Crystal  Symmetry  Theory  Hole mass [m_e]
KNaZnSiSe4  P4/nbm, no. 125  ML-r2SCAN+rVV10  1.13
B10H10MnN8O6  P-1  ML-r2SCAN+rVV10  19.8
K6NaLi2Co3H18  Cm, no. 8  ML-r2SCAN+U  48
Ce2Y2UO10  R-3m, no. 166  ML-r²SCAN  1.78
Be(SCN)2  P3m1  ML-r2SCAN+rVV10  1.17
Ce2NpGeBr11  P-31m, no. 162  ML-r2SCAN+U+rVV10  22.3
TlLaSeS  R3m, no. 160  ML-r2SCAN+rVV10  0.44
BaSrHfGeO6  F-43m, no. 216  ML-r2SCAN+rVV10  1.82
Na2Li2SiGeS4O2  C2/m, no. 12  ML-r2SCAN+rVV10  2.27
Ba2SrWN4  P2/c, no. 13  ML-r²SCAN  3.3
SiBO2N  Ima2, no. 46  ML-r²SCAN  2.42
C4H6CdN8Se2  P21/c, no. 14  ML-r2SCAN+rVV10  5.1